Surrogate-model predictions

gallium oxide (Ga2O3) (space group C2/m, No. 12), interstitial Sb (Sb_i) diffusion, β-phase, singly positive by ML-r²SCAN => migration barrier 0.61 eV
LiTaO3 (space group R3c), Br migration by the vacancy mechanism, rhombohedral, on O's site, paired with a vacancy of O, charge -1 by estimated HSE06 => migration barrier 3.84 eV
2H-tungsten diselenide (space group P6_3/mmc, No. 194), pair made of an interstitial vanadium atom and In on the W site by surrogate HSE06 (remark: shallow levels aren't counted) => transition level ε(0/-) measured from the VBM 1.45 eV
tantalum nitride (TaN) (space group P-6m2, No. 187), F–vacancy pair moving on the Ta sublattice, WC-type by estimated r²SCAN => migration barrier 3.61 eV
rhombohedral lanthanum aluminate, pair made of an interstitial F atom and an interstitial Be atom by estimated HSE06 (remark: shallow levels aren't counted) => transition level ε(3+/2+) measured from the VBM 0.13 eV
alumina (Al2O3) (space group R-3c, No. 167), I–vacancy pair moving on the O sublattice, corundum, triply positive by estimated r²SCAN => migration barrier 2.95 eV
monoclinic HfO2 (space group P21/c), Hf on O's site next to Ti on Hf's site by surrogate HSE06 (remark: shallow levels aren't counted) => transition level ε(+/0) measured from the VBM 3.79 eV
cubic Y2O3 (space group Ia-3), interstitial Fe next to interstitial Na by ML-estimated HSE06 => Eb for Fe_i^{2+} + Na_i^{+} ⇌ (Fe_i–Na_i)^{3+} (positive if bound) -0.42 eV
alpha-quartz germanium dioxide (space group P3_121, No. 152), pair made of P on the O site and Cl on the O site by ML-predicted HSE06 => Eb for neutral pair from neutral constituents (positive if bound) 2.92 eV
zinc-blende gallium arsenide, pair made of Nb on the Ga site and Lu on the Ga site by ML-HSE06 => Eb for Lu_Ga^{0} + Nb_Ga^{0} ⇌ (Lu_Ga–Nb_Ga)^{0} (positive if bound) 0.11 eV
tungsten disulfide (WS2) (space group P6_3/mmc, No. 194), interstitial La (La_i) diffusion, bulk 2H, singly positive by ML-r²SCAN => migration barrier 1.51 eV
HZO (HfZrO4) (space group Pc, No. 7), pair made of Ta on the Zr site and Be on the Zr site, atomically ordered alloy by ML-HSE06 (remark: shallow levels aren't counted) => transition level ε(3+/2+) measured from the VBM 0.33 eV